# Output of a DFT surrogate (not first-principles results)

We ran ML-HSE on amorphous arsenic-antimony-sulfur (20 at.% As, 56 at.% Sb and 24 at.% S) (remark: a learned potential made the glass) and found that its predicted band gap (tail states excluded) is 1.36 eV.

When amorphous germanium-tellurium-selenium (15 at.% Ge, 45 at.% Te and 40 at.% Se) is calculated with ML-r²SCAN+D3 (remark: a learned potential made the glass), the predicted band gap (tail states excluded) is 1.20 eV.

When amorphous Ta47Si40La13 oxynitride with 40% N is calculated with ML-HSE (remark: a learned potential made the glass), the predicted band gap including tail states is 3.41 eV.

When amorphous As18Sb16Se48S18 is calculated with ML-r²SCAN+D3 (remark: a learned potential made the glass), the predicted band gap (tail states excluded) is 1.51 eV.

When amorphous Al44Mg40Si16 oxide is calculated with ML-HSE (remark: a learned potential made the glass), the predicted band gap including tail states is 5.01 eV.

When a-Al₂₂.₉Si₁₄.₅Sc₂.₈O₄₄.₂N₁₅.₅ is calculated with ML-HSE (remark: a learned potential made the glass), the predicted band gap including tail states is 4.34 eV.

We ran ML-HSE on amorphous As32Ga20Te48 (remark: a learned potential made the glass) and found that its predicted band gap (tail states excluded) is 1.48 eV.

We ran ML-r²SCAN+D3 on amorphous silicon-arsenic-selenium (22 at.% Si, 15 at.% As and 63 at.% Se) (remark: a learned potential made the glass) and found that its predicted band gap (tail states excluded) is 2.14 eV.

We ran ML-HSE on amorphous Si67Y21Ti12 oxynitride with 37% N (remark: a learned potential made the glass) and found that its predicted band gap including tail states is 3.37 eV.

We ran ML-HSE on a-Si₁₇.₇Al₁₃.₄Sr₁₂.₁O₃₅.₉N₂₁.₁ (remark: a learned potential made the glass) and found that its predicted band gap including tail states is 3.93 eV.

When amorphous Si52Al26Ta15Fe7 oxynitride with 28% N is calculated with ML-HSE (remark: a learned potential made the glass), the predicted band gap including tail states is 3.67 eV.

When amorphous As21Si14Se35S30 is calculated with ML-r²SCAN+D3 (remark: a learned potential made the glass), the predicted band gap (tail states excluded) is 2.12 eV.

We ran ML-HSE on amorphous La64S26Ti10 oxide (remark: a learned potential made the glass) and found that its predicted band gap including tail states is 4.93 eV.

We ran ML-HSE on amorphous Al60La40 oxynitride with 16% N (remark: a learned potential made the glass) and found that its predicted band gap including tail states is 4.09 eV.

We ran ML-HSE on amorphous gallium-arsenic-sulfur (10 at.% Ga, 27 at.% As and 63 at.% S) (remark: a learned potential made the glass) and found that its predicted band gap (tail states excluded) is 2.45 eV.

When a-Si₂₅La₁₂.₉O₄₇.₈N₁₄.₃ is calculated with ML-r²SCAN (remark: a learned potential made the glass), the predicted band gap including tail states is 3.47 eV.

When a-Al₂₇.₄Si₆.₉Y₄.₂O₆₁.₄ is calculated with ML-r²SCAN (remark: a learned potential made the glass), the predicted band gap including tail states is 4.34 eV.

We ran ML-HSE on a-Si₂₄.₆La₇Y₃.₅O₆₄.₉ (remark: a learned potential made the glass) and found that its predicted band gap including tail states is 5.84 eV.

When amorphous Ta52Si20Mg16La12 oxynitride with 31% N is calculated with ML-HSE (remark: a learned potential made the glass), the predicted band gap including tail states is 3.58 eV.

When a-Si₂₂.₄Al₁₃.₁O₆₄.₅ is calculated with ML-r²SCAN (remark: a learned potential made the glass), the predicted band gap including tail states is 4.72 eV.

When a-Y₁₆.₇Sc₁₆.₃Te₅.₈O₆₁.₂ is calculated with ML-HSE (remark: a learned potential made the glass), the predicted band gap including tail states is 4.36 eV.

When a-Ta₁₂.₉Sc₁₂.₂Al₉.₈O₆₅.₂ is calculated with ML-r²SCAN (remark: a learned potential made the glass), the predicted band gap including tail states is 3.89 eV.

When amorphous Ge24S76 is calculated with ML-HSE (remark: a learned potential made the glass), the predicted band gap (tail states excluded) is 3.19 eV.

We ran ML-HSE on a-Al₁₅.₇Si₁₂.₇Sc₆.₇La₂.₂O₆₂.₅ (remark: a learned potential made the glass) and found that its predicted band gap including tail states is 5.58 eV.

When a-Si₂₂.₉Mg₇.₅Ta₂.₉Al₂.₅O₆₄.₂ is calculated with ML-r²SCAN (remark: a learned potential made the glass), the predicted band gap including tail states is 4.12 eV.

When a-Si₂₈.₄Al₁₀.₅O₃₈.₅N₂₂.₆ is calculated with ML-HSE (remark: a learned potential made the glass), the predicted band gap including tail states is 4.64 eV.

We ran ML-HSE on a-Si₁₅.₂Sr₁₃.₉Y₁₃.₁O₄₅.₇N₁₂.₁ (remark: a learned potential made the glass) and found that its predicted band gap including tail states is 3.90 eV.

When a-Si₂₀.₅Y₁₀.₈Al₄.₇O₆₄.₁ is calculated with ML-r²SCAN (remark: a learned potential made the glass), the predicted band gap including tail states is 4.69 eV.

When a-Si₂₂.₅Ta₉.₈Al₂.₈O₄₇.₄N₁₇.₅ is calculated with ML-r²SCAN (remark: a learned potential made the glass), the predicted band gap including tail states is 2.56 eV.

When amorphous germanium-arsenic-selenium (58 at.% Ge, 11 at.% As and 31 at.% Se) is calculated with ML-r²SCAN+D3 (remark: a learned potential made the glass), the predicted band gap (tail states excluded) is 1.26 eV.

When amorphous germanium-antimony-tellurium-selenium (16 at.% Ge, 39 at.% Sb, 39 at.% Te and 6 at.% Se) is calculated with ML-HSE (remark: a learned potential made the glass), the predicted band gap (tail states excluded) is 1.22 eV.

We ran ML-HSE on a-Ge₂₂.₄Sc₁₇.₆O₃₇.₂N₂₂.₈ (remark: a learned potential made the glass) and found that its predicted band gap including tail states is 3.77 eV.